We note that Be$_3$Cr$_2$O$_{18}$Se$_6$ has an ML-estimated hardness of 2.63 GPa.
We note that orthorhombic BaCo$_{0.25}$Ca$_{0.75}$F$_4$ (space group Cmc2$_1$) has an ML-estimated fundamental gap of 5.1 electronvolts.